Output of a DFT surrogate for materials that may not exist.

When Ca4Mn3O10 (Cmce, No. 64) is calculated with ML-HSE06, the birefringence is 0.096.
We ran ML-r²SCAN on Ag2InZn (Pmm2, No. 25) and found that its −ε1/ε2 at 633 nm is 1.13.
When RbCoF3 (P63/mmc) is calculated with ML-r²SCAN+U+rVV10, the predicted minimum vertical gap between the valence and conduction bands is 3.86 eV.
When Ca2CdTe3 (P-3m1, No. 164) is calculated with ML-r²SCAN, the wavenumber of the highest-lying longitudinal polar phonon is 219 1/cm.
We ran ML-r²SCAN on CrMoS8Sc3 (R-3m, No. 166) and found that its volume magnetization μ0M is 0.051 T.
We ran ML-r²SCAN + SOC on BeF6PmRb (P21/m, No. 11) and found that its valence-band spin splitting is 0.00 meV.
We ran ML-r²SCAN+rVV10 shifted to the HSE06 gap on K2S3 (Pnma) and found that its predicted absorption threshold measured from the band-gap energy is 0.181 eV.
We ran ML-r²SCAN on CuNi3Rh2 (P4/mmm, No. 123) and found that its ε″ (interband, 5 eV) is 4.94.
When MoNb2Pt3Si (Cmcm, No. 63) is calculated with ML-r²SCAN, the abs((N_↑ − N_↓)/(N_↑ + N_↓)) at EF is 1.6 %.
When nickel hexafluorosilicate (NiSiF6) (R-3, No. 148) is calculated with ML-HSE06, the birefringence is 0.007.
We ran ML-r²SCAN on Hf4ZrN5 (Immm) and found that its Debye temperature is 523 K.
We ran ML-r²SCAN on NO2RuZn (P4/mmm, No. 123) and found that its width of the hyperbolic region is 0.457 eV.